## CsZr$_2$(AsO$_4$)$_3$ in R$\bar{3}$c
ML-r²SCAN results
static dielectric constant: 10.8

## RbLuSe$_2$(11$\bar{2}$0) [R$\bar{3}$m] contacted by MnIr(110) [P4/mmm], coincidence cell 2
ML-r2SCAN+rVV10 with HSE06 band edges results
remark: this method failed a lab check
electron barrier: 0.91 eV